Estimated by a model fitted to DFT

| Compound | Method | Remark | Work of separation [J/m²] |
|---|---|---|---|
| TaNi2 (112)/cubic GaN (110) | ML-estimated r²SCAN+rVV10 | this method failed a lab check: work of separation | 3.7 |
| cubic perovskite-structured KMgF3 (110)/Pd (001) interface | ML-estimated r²SCAN+rVV10 | this method failed a lab check: a work of adhesion's change between two substrates | 0.6 |
| Ti2AlC (0001)/LaBr3 (11-20) | ML-estimated r²SCAN+rVV10 | this method failed a lab check: work of separation | 1.2 |
| Os (0001)/WSe2 (0001) | ML-estimated r²SCAN+rVV10 | this method failed a lab check: work of separation | 1 |
| Rb2SnCl6 (110)/Sr3GeO (100) | ML-estimated r²SCAN+rVV10 | - | 1.4 |
| P63/mmc Ta2AlC(0001) on 6H SiC(0001)B | ML-estimated r²SCAN+rVV10 | this method failed a lab check: work of separation | 5.6 |
| Sr-ended cubic perovskite-structured SrVO3 (001)/Os (0001) interface | ML-estimated r²SCAN+rVV10 | this method has passed no lab check, and failed one on pairs that react | 1.2 |
| P63mc MoN(10-10) on I-4 Zr3Te(100) | ML-estimated r²SCAN+rVV10 | - | 3.2 |
| Mn5Si3-structured Ti5Si3 (10−10)/Ni (001) interface | ML-estimated r²SCAN+rVV10 | this method has passed no lab check, and failed one on pairs that react | 5.2 |
| SrMg (100)/AuZn (100) | ML-estimated r²SCAN+rVV10 | - | 2.6 |
| NbIr3 (111)/Pt6Si5 (001) | ML-estimated r²SCAN+rVV10 | - | 4.4 |
| cubic CuI (110)/FeSe2 (101) | ML-estimated r²SCAN+rVV10 | - | 0.3 |